About these data: all values are estimated by a machine-learned model of the named method and are neither calculated nor measured. Some random noise has been added.

The value we adopt for the surrogate r2SCAN bulk-to-interface segregation energy of the Sc_i defect at the plane of contact between WSi2 (MoSi2 type) and SiGe(110) (remark: an idealized interface) is -2.58 eV.
When Ni(111) on Hf-ended SrHfO3(010) (orthorhombic perovskite structure) with N at a dose of 4.0e14 cm^-2 trapped beneath the film (remark: not checked against measurements) is treated with surrogate r2SCAN, the relaxed separation work is 0.7 J/m2.
When the Cu(111)-on-WSi2(001) (molybdenum disilicide structure) interface carrying O at a dose of 9.7e14 cm^-2 (remark: not checked against measurements) is treated with surrogate r2SCAN, the relaxed separation energy per unit area is 0.9 J/m2.
Note on Sn at a site normally held by Ga and the Ni_i defect in adjacent positions in the β-Ga2O3 lattice (remark: all defects neutral): defect-pair binding energy with surrogate HSE06 is 0.6 eV.
The surrogate HSE06 result for the binding energy (drop in energy from two distant neutral defects to one neutral pair) of one B atom in an interstitial position with Ta at a site normally held by Ge as its nearest neighbour in Ge is 2.0 eV.
For reference, the surrogate HSE06 total cluster binding energy for the dopant-decorated vacancy Sn2SeV in Si (Fd-3m) (remark: all defects neutral) is 4.4 eV.
